Neural-network predictions for known or invented materials (not simulated directly).

| compound | symmetry | system | functional | remark | result |
|---|---|---|---|---|---|
| ErSc12GaNi3Rh4 | Pnma | - | ML-r²SCAN | - | bulk modulus 92 GPa |
| NbIn5Rh6Au2 | P4/mmm | (110) surface plane | ML-r²SCAN | - | specific surface energy 1.32 J m⁻² |
| Sc3Al4Ga2Ge3 | P4/mcc | - | ML-r2SCAN, from the Fermi surface | - | mean plasma energy ħω_p 4.62 eV |
| SrCaLa2S4 | P2/m | (001) surface plane | ML-r²SCAN | - | specific surface energy 0.93 J m⁻² |
| ZnO (000-1) contacted by MgEr | - | - | ML-r2SCAN with HSE06 band edges | this method failed a lab check; 4f levels left out | n-type barrier height -0.16 eV |
| Ag2Ga2Se3S | C2 | Ga monovacancy | ML-r2SCAN with HSE06 band edges | further charges may be stable | (+/0) CTL above the VBM 0.41 eV |
| film of Pnma Sb2S3 (100) on Pmc21 AlInN2 (100) [wurtzite (11-20)] | - | - | ML-r2SCAN+rVV10 with HSE06 band edges | - | valence band offset (Sb2S3 relative to AlInN2) 0.82 eV |
| Fm-3m Li2O (111) deposited on P42/mnm IrO2 (110) | - | - | ML-r2SCAN+rVV10 | this method failed a lab check | ideal work of separation (W_sep) 1.33 J m⁻² |